Neural-network predictions for real and hypothetical materials (not first-principles results).

orthorhombic Ag$_2$SiO$_3$ (010) covered by hexagonal MnAs (10$\bar{1}$1)
functional: ML-r2SCAN+rVV10
remark: this method failed a lab check
work of separation: 2.03 J/m²

β-Al0.25In0.5Ga1.25O3/β-AlIn0.25Ga0.75O3 on β-AlGaO3(−201)
functional: an ML model of a dielectric-dependent hybrid + spin-orbit coupling
remark: this method failed a lab check
electron barrier from the first layer into the second: 0.74 eV

GdNpO$_4$ (space group #52)
functional: ML-r2SCANh
electronic permittivity: 4.82

Bi$_3$AsS$_4$ (space group #96), As_Bi + Bi_As antisite pair, charge: 0
functional: ML-r²SCAN
energy to exchange two nearby atoms: 0.22 eV